Estimates from a network trained on simulations for known or invented materials:

Calculations on the interchange of one Zn atom and one Ni atom in Y₃V₂ZnNi₆ (No. 72) (charge: 0) with ML-r²SCAN yield a swap energy ΔE_swap for two nearby atoms of 0.37 eV.
With ML-r2SCAN, without spin-orbit coupling, averaged at 300 K, over all directions, we obtain for NdCrSe₃ (No. 62) an average hole effective mass of 0.46 m0.
Calculations on SrBiO₂(NO₃) (No. 8) with ML-r²SCAN yield a hole effective mass of 2.35 m0.
Calculations on chlorine incorporated on the oxygen sublattice (Cl_{O}) in SrMg₃O₄ (No. 31) with an ML model of the study of a defect (r2SCAN, against HSE06's band edges) (remark: further charges may be stable) yield a ΔH_f of the defect at E_F = E_VBM + E_g/2 in its most favorable growth limit of -0.18 eV.
Calculations on the LiGa₄GeAs₃ (110) surface (No. 6) with ML-r²SCAN yield a surface energy per unit area of 0.63 J/m^2.
Calculations on a neutral indium vacancy (V_{In}) in CaCuIn₃ (No. 51) (In-rich) with ML-r²SCAN yield a formation enthalpy of 0.82 eV.
Calculations on the SrCrO₂ (100) surface (No. 63) with ML-r²SCAN yield an IP of 2.61 eV.
Calculations on aluminum incorporated on the zinc sublattice (Al_{Zn}) in ZnMo₂O₇ (No. 4) with ML-HSE06 (remark: further charges may be stable) yield a transition level ε(+/0) measured from the VBM of 3.79 eV.
Calculations on monolayer antimonene on Ag(111) with ML-r2SCAN+rVV10 with HSE06 band edges (remark: this method failed a lab check) yield an electron injection barrier of 0.59 eV.
With ML-DD-RSH-CAM, we obtain for a sulfur antisite on the gadolinium site (S_{Gd}) in Gd₁₀S₁₉ (No. 86) (remark: further charges may be stable) an acceptor ionization energy (0/-) of 0.68 eV.
Calculations on ReO₂F₃ (No. 64) with ML-r2SCAN and r2SCAN+rVV10 yield an ε_inf of 2.76.
With an ML model of a dielectric-dependent hybrid + SOC, we obtain for PbTi₀.₇₅Sn₀.₂₅O₃/AgTaO₃ (substrate: AgTaO₃(001)) (remark: this method failed a lab check) a barrier height for electrons going from the first layer to the second layer of 0.38 eV.